AuCa2Ga3 (space group P-6m2, No. 187) / ML-DFT (r2SCAN) / interband ε_2 at 1.25 eV: 17
CuGa5Nb2Ni (space group Pmmn, No. 59) / ML-DFT (r2SCAN) / interband ε_2 at 1.25 eV: 26
AlPbPt6 (space group P4/mmm, No. 123) / ML-DFT (r2SCAN) / interband ε_2 at 1.25 eV: 33
AlAuCuPt (space group C2/m, No. 12) / ML-DFT (r2SCAN) / interband ε_2 at 1.25 eV: 21
CoCuHfPt (space group Pmmm, No. 47) / ML-DFT (r2SCAN) / interband ε_2 at 1.25 eV: 29
Ga2Hf (space group Fd-3m, No. 227) / ML-DFT (r2SCAN) / interband ε_2 at 1.25 eV: 31
Al2Hf3Ni4Sc4Sn2 (space group P4/nmm, No. 129) / ML-DFT (r2SCAN) / interband ε_2 at 1.25 eV: 25
Ga3Mg3Pd (space group C2/m, No. 12) / ML-DFT (r2SCAN) / interband ε_2 at 1.25 eV: 34
Cu5Ir3 (space group Cmmm, No. 65) / ML-DFT (r2SCAN) / interband ε_2 at 1.25 eV: 46
Rh2RuSi2 (space group Immm, No. 71) / ML-DFT (r2SCAN) / interband ε_2 at 1.25 eV: 21
Au3InMg (space group P21/m, No. 11) / ML-DFT (r2SCAN) / interband ε_2 at 1.25 eV: 38
Ca2AgPt3Si4 (space group P-4m2) / ML-DFT (r2SCAN) / interband ε_2 at 1.25 eV: 27
Hf3PtSr4 (space group Pmm2, No. 25) / ML-DFT (r2SCAN) / interband ε_2 at 1.25 eV: 20
CuHf2Ni2 (space group C2/m, No. 12) / ML-DFT (r2SCAN) / interband ε_2 at 1.25 eV: 33
RaTaO3 (space group Pm-3m) / ML-r²SCAN+U / interband ε_2 at 1.25 eV: 0.17
Pd3PtV2 (space group Pmm2, No. 25) / ML-DFT (r2SCAN) / interband ε_2 at 1.25 eV: 39
Nb2VAuN (space group P4/mmm) / ML-DFT (r2SCAN) / interband ε_2 at 1.25 eV: 28
BaC2SrSn (space group P4/nmm) / ML-DFT (r2SCAN) / interband ε_2 at 1.25 eV: 10
Mn10Al8VMo (space group R3) / ML-DFT (r2SCAN) / interband ε_2 at 1.25 eV: 32
B2Mg2Pd5Ta (space group P4/mbm, No. 127) / ML-DFT (r2SCAN) / interband ε_2 at 1.25 eV: 24
Al2Cu3Ga2Li2Ni3 (space group Cmcm, No. 63) / ML-DFT (r2SCAN) / interband ε_2 at 1.25 eV: 18
Pt6NiZn5 (space group Cmmm) / ML-DFT (r2SCAN) / interband ε_2 at 1.25 eV: 29
Al2LaZr3 (space group P4mm, No. 99) / ML-DFT (r2SCAN) / interband ε_2 at 1.25 eV: 34
CdSbTe (space group F-43m, No. 216) / ML-DFT (r2SCAN) / interband ε_2 at 1.25 eV: 3.1
BeCa2Te4Y (space group P2/m, No. 10) / ML-r²SCAN+rVV10 / interband ε_2 at 1.25 eV: 1.5
Ge4Ir2Pd (space group C2/m, No. 12) / ML-DFT (r2SCAN) / interband ε_2 at 1.25 eV: 21
LaPd4 (space group Imma) / ML-DFT (r2SCAN) / interband ε_2 at 1.25 eV: 25
MgTi2Pt3 (space group P4/mmm) / ML-DFT (r2SCAN) / interband ε_2 at 1.25 eV: 37
PPd5Zn (space group P4/mmm, No. 123) / ML-DFT (r2SCAN) / interband ε_2 at 1.25 eV: 33
MoCr2Pt9 (space group P-3m1) / ML-DFT (r2SCAN) / interband ε_2 at 1.25 eV: 45
CaNiPt2Rh (space group I4/mmm, No. 139) / ML-DFT (r2SCAN) / interband ε_2 at 1.25 eV: 38
Mg5Rh4Y (space group P4/mmm, No. 123) / ML-DFT (r2SCAN) / interband ε_2 at 1.25 eV: 25